# A fitted model's guesses (not calculations)

- Zn3HgTe4 in I-42m: ML-r2SCAN+rVV10 and r2SCAN max. thickness-shear k² 0 %
- SnCdRb2SeS3 in Cm: ML-r2SCAN+rVV10 and r2SCAN max. thickness-shear k² 4 %
- CaRh2P2 in P3221: ML-r2SCAN max. thickness-shear k² 7 %
- DyScGa2Ag4Te8 in I-4: ML-r2SCAN+rVV10 and r2SCAN max. thickness-shear k² 1 %
- In2VO8As in Pmc2_1: ML-r2SCAN max. thickness-shear k² 3 %
- SrMg2WN4 in I-42m: ML-r2SCAN max. thickness-shear k² 5 %
- PtZn2O4 in Cm: ML-r2SCAN+U and HSE06 max. thickness-shear k² 2 %
- Mo2BeMgN4 in P3m1: ML-r2SCAN max. thickness-shear k² 2 %
- BeN6O14 in Fdd2: ML-r2SCAN max. thickness-shear k² 2 %
- YIn3B4O12 in R32: ML-r2SCAN max. thickness-shear k² 9 %
- CrMnCu3O8 in Pm: ML-r2SCAN max. thickness-shear k² 1 %
- WFeLaSrO6 in P1: ML-r2SCAN+U and HSE06 max. thickness-shear k² 0 %
- Hf2BiSbPt2 in F-43m: ML-r2SCAN max. thickness-shear k² 0 %
- BeNi7C32O32 in R3: ML-r2SCAN max. thickness-shear k² 3 %
- Sr2BiO4 in C2: ML-r2SCAN max. thickness-shear k² 0 %
- Sr2Al2SiO7 in P21: ML-r2SCAN max. thickness-shear k² 1 %
- CaLaCrMoO6 in Pc: ML-r2SCAN+U and HSE06 max. thickness-shear k² 0 %
- Zn3SrTe4 in P1: ML-r2SCAN+rVV10 and r2SCAN max. thickness-shear k² 3 %
- WSnGaO6 in P4_2nm: ML-r2SCAN+U and HSE06 max. thickness-shear k² 0 %
- Mn(FeH4)2 in P-4n2: ML-r2SCAN and HSE06 max. thickness-shear k² 0 %
- Mo3WSe4O4 in P3m1: ML-r2SCAN+rVV10 and r2SCAN max. thickness-shear k² 0 %
- CoMg4Si2Ge2As11 in P2_1: ML-r2SCAN+rVV10 and r2SCAN max. thickness-shear k² 0 %
- NbSnLaO6 in C2: ML-r2SCAN max. thickness-shear k² 1 %
- PoOF2 in P-4m2: ML-r2SCAN max. thickness-shear k² 18 %
- SrAg2SnSeS3 in P1: ML-r2SCAN max. thickness-shear k² 3 %
- Ga2AlAsTe3 in Cm: ML-r2SCAN max. thickness-shear k² 1 %
- VK3O4 in Imm2: ML-r2SCAN max. thickness-shear k² 17 %
- ZrOCl2 in P2_1: ML-r2SCAN+rVV10 and r2SCAN max. thickness-shear k² 1 %
- SiBaMnSnO6 in P1: ML-r2SCAN+U and HSE06 max. thickness-shear k² 2 %
- Cr12Al3Li2NaSe24 in F-43m: ML-r2SCAN and HSE06 max. thickness-shear k² 0 %
- SnBeP2 in I-42d: ML-r2SCAN max. thickness-shear k² 0 %
- NbScO4 in Pnc2: ML-r2SCAN max. thickness-shear k² 18 %